Calculated results with some random noise added

With approximate hybrid DFT (HSE06), we obtain for substitutional carbon on the oxygen site in HZO in Pc (modeled as an ordered alloy) a (+2/+3) CTL above the VBM of 3.18 eV.